Machine-learning estimates, not calculations

With ML-estimated r²SCAN+rVV10, we obtain for marcasite-type NiSb2(101) on orthorhombic LaRh(001) a work per unit area to separate the interface into two free surfaces of 2.09 J/m^2.